ML estimates for materials that may not exist (not calculations):

ML-r2SCAN+rVV10 run on Ni(111) on WC-ended W2C(110) (ζ-Fe2N structure) (remark: this method failed a lab check) finished: reversible work per unit area to separate the interface into two free surfaces = 4.4 J m⁻²